Task: estimate the ML-r²SCAN result for Ge₅Se₄S (Cc, No. 9) (at 300 K).
Answer: lattice thermal conductivity without isotope scattering 2.99 W m-1 K-1

Task: estimate the ML-r²SCAN result for KSiTe₂ (Fmm2, No. 42) (at 300 K).
Answer: lattice thermal conductivity without isotope scattering 0.37 W m-1 K-1

Q: What does ML-r²SCAN give for YAsF₈ (P2₁/m, No. 11) (at 300 K)?
A: The lattice thermal conductivity without isotope scattering is 1.28 W m-1 K-1.

Q: What does ML-r²SCAN give for NaTbP₂Te₆ (P1̄, No. 2) (at 300 K)?
A: The lattice thermal conductivity without isotope scattering is 0.46 W m-1 K-1.

Q: What does ML-r²SCAN give for RuSi₄P₄ (P1, No. 1)?
A: The direction-averaged phonon thermal conductivity of the isotopically pure crystal at 300 K from the Boltzmann transport equation with r2SCAN is 42 W m-1 K-1.

Q: What does ML-r²SCAN give for SrPt₄P₆ (R3̄, No. 148) (temperature: 300)?
A: The direction-averaged phonon thermal conductivity of the isotopically pure crystal at 300 K from the Boltzmann transport equation with r2SCAN is 13.2 W m-1 K-1.

Task: estimate the ML-r²SCAN result for TlIn₂Pb₂BrO₆ (P1, No. 1) (at 300 K).
Answer: lattice thermal conductivity without isotope scattering 1.63 W m-1 K-1

Q: What does ML-r²SCAN give for AlTeO₄ (C2, No. 5) (at 300 K)?
A: The lattice thermal conductivity without isotope scattering is 6.0 W m-1 K-1.

Task: estimate the ML-r²SCAN result for Ba2Sr4Sn3S12 (P21/c).
Answer: direction-averaged phonon thermal conductivity of the isotopically pure crystal at 300 K from the Boltzmann transport equation with r2SCAN 0.53 W m-1 K-1

Q: What does ML-r²SCAN give for LiScGe₂N₄ (Pmn2₁, No. 31)?
A: The direction-averaged phonon thermal conductivity of the isotopically pure crystal at 300 K from the Boltzmann transport equation with r2SCAN is 36 W m-1 K-1.

Q: What does ML-r2SCAN+rVV10 give for SnGe₂I₆ (R3̄, No. 148) (at 300 K)?
A: The lattice thermal conductivity without isotope scattering is 0.66 W m-1 K-1.

Task: estimate the ML-r2SCAN+rVV10 result for Sr₃Si₁₆As₂O₃₂ (Pbam, No. 55) (at 300 K).
Answer: lattice thermal conductivity without isotope scattering 2.07 W m-1 K-1

Task: estimate the ML-r²SCAN result for UNI (Cmmm, No. 65) (at 300 K).
Answer: lattice thermal conductivity without isotope scattering 5.3 W m-1 K-1

Task: estimate the ML-r²SCAN result for NaTbBeH₆ (P6₃/mmc, No. 194) (temperature: 300).
Answer: direction-averaged phonon thermal conductivity of the isotopically pure crystal at 300 K from the Boltzmann transport equation with r2SCAN 5.7 W m-1 K-1

Q: What does ML-r2SCAN+rVV10 give for MgZn₂TeSe₂ (P2₁, No. 4) (at 300 K)?
A: The lattice thermal conductivity without isotope scattering is 9.7 W m-1 K-1.

Task: estimate the ML-r2SCAN+rVV10 result for Mg3HgTe4 (P-4m2) (at 300 K).
Answer: lattice thermal conductivity without isotope scattering 2.00 W m-1 K-1